# ML estimates (not first-principles results)

ML-DFT-r2SCAN gives MgSc2Al2Cr (Cmcm) a reflectance (633 nm) of 56 %.
ML-DFT-r2SCAN predicts that CaTi5Ru6 (Ama2) has a reflectance (633 nm) of 57 %.
ML-DFT-r2SCAN gives Y3Co24Ni14Sb (I4mm) a reflectance (633 nm) of 62 %.
ML-DFT-r2SCAN predicts that Ca4CuZr (P321, no. 150) has a reflectance (633 nm) of 66 %.
ML-DFT-r2SCAN gives La8AuCo2 (C2/m) a reflectance (633 nm) of 62 %.
ML-DFT-r2SCAN predicts that Sc2Rh5Si3 (Cmc21, no. 36) has a reflectance (633 nm) of 53 %.
ML-DFT-r2SCAN predicts that Hf6CoSi2 (P-62m, no. 189) has a reflectance (633 nm) of 53 %.
ML-DFT-r2SCAN predicts that Pd3AgIr2 (Cmmm) has a reflectance (633 nm) of 75 %.
ML-DFT-r2SCAN predicts that Ta14WTi (P42/mcm) has a reflectance (633 nm) of 53 %.
ML-DFT-r2SCAN predicts that Ti2ZnIn2Pb (P4/mmm, no. 123) has a reflectance (633 nm) of 54 %.
ML-DFT-r2SCAN predicts that BaRhCuSi (P-4m2) has a reflectance (633 nm) of 49 %.
ML-DFT-r2SCAN gives Sc2AgZn6 (P6/mmm) a reflectance (633 nm) of 60 %.
ML-DFT-r2SCAN predicts that La3Al3Si (C2/m, no. 12) has a reflectance (633 nm) of 52 %.
ML-DFT-r2SCAN gives Ag6GeIn5 (C2/m, no. 12) a reflectance (633 nm) of 79 %.
ML-DFT-r2SCAN gives BaPtSn2Ge (I4mm, no. 107) a reflectance (633 nm) of 52 %.
ML-DFT-r2SCAN predicts that Ba2Y2Ga3Co3 (Imm2, no. 44) has a reflectance (633 nm) of 52 %.
ML-DFT-r2SCAN gives Ba2OC (P21/m, no. 11) a reflectance (633 nm) of 25 %.
ML-DFT-r2SCAN predicts that Zr3Be2Ni (P4/mmm) has a reflectance (633 nm) of 56 %.
ML-DFT-r2SCAN predicts that Ba2Zr3Sc2CuN6 (P3m1, no. 156) has a reflectance (633 nm) of 40 %.
ML-DFT-r2SCAN gives Ti3Sn2B4 (P-3m1) a reflectance (633 nm) of 53 %.
ML-DFT-r2SCAN gives Ga2Ni3Zn (P63/mmc, no. 194) a reflectance (633 nm) of 60 %.
ML-DFT-r2SCAN gives LaPdRhGa5 (Imm2, no. 44) a reflectance (633 nm) of 60 %.
ML-DFT-r2SCAN predicts that Ru5Ir3 (Pm-3, no. 200) has a reflectance (633 nm) of 73 %.
ML-DFT-r2SCAN predicts that Ti6ZnFe3Re8 (Fddd, no. 70) has a reflectance (633 nm) of 59 %.
ML-DFT-r2SCAN gives W4Co7Si (R-3m, no. 166) a reflectance (633 nm) of 60 %.
ML-DFT-r2SCAN predicts that Y4VCo5 (P4/mmm, no. 123) has a reflectance (633 nm) of 52 %.
ML-DFT-r2SCAN predicts that YAg5V2 (Immm) has a reflectance (633 nm) of 60 %.
ML-DFT-r2SCAN gives Sr3Pt3Zn (Cmcm, no. 63) a reflectance (633 nm) of 47 %.
ML-DFT-r2SCAN gives YSi3Pd8Rh5 (Pbcm, no. 57) a reflectance (633 nm) of 61 %.
ML-DFT-r2SCAN gives Y2MoRh (Fm-3m, no. 225) a reflectance (633 nm) of 55 %.
ML-DFT-r2SCAN gives AsRuCo (I4mm, no. 107) a reflectance (633 nm) of 56 %.
ML-DFT-r2SCAN predicts that La2Rh4Ga3Sn (P-4m2, no. 115) has a reflectance (633 nm) of 54 %.